| formula | theory | remark | shift in threshold voltage [V] |
|---|---|---|---|
| amorphous SiO2/HfO2 with an oxide layer of 75% B and 25% Te | ML-r²SCAN | a learned potential made the glass; this method failed a lab check; the HfO2 is largely crystalline | -0.567 |
| amorphous SiO2/HfO2 with an oxide layer of 50% Ho and 50% Ti | ML-r²SCAN | a learned potential made the glass; this method failed a lab check; the HfO2 is largely crystalline | -0.169 |
| amorphous SiO2/HfO2 with an oxide layer of 50% Mg and 50% Sn | ML-r²SCAN | a learned potential made the glass; this method failed a lab check; the HfO2 is largely crystalline | -0.164 |
| SiO2/HfO2 (amorphous, oxide dipole layer with Ag/Mg = 50/50) | ML-r²SCAN | a learned potential made the glass; this method failed a lab check; the HfO2 is largely crystalline | -0.789 |
| SiO2/HfO2 (amorphous, oxide dipole layer with W/U = 75/25) | ML-r²SCAN | a learned potential made the glass; this method failed a lab check; the HfO2 is largely crystalline | -0.231 |
| amorphous SiO2/HfO2 with an oxide layer of 75% Li and 25% Ba | ML-r²SCAN | a learned potential made the glass; this method failed a lab check; the HfO2 is largely crystalline | -1.066 |
| SiO2/HfO2 (amorphous, oxide dipole layer with Cs/Sn = 50/50) | ML-r²SCAN | a learned potential made the glass; this method failed a lab check; the HfO2 is largely crystalline | -1.172 |
| SiO2/HfO2 (amorphous, oxide dipole layer with Zr/W = 75/25) | ML-r²SCAN | a learned potential made the glass; this method failed a lab check; the HfO2 is largely crystalline | -0.124 |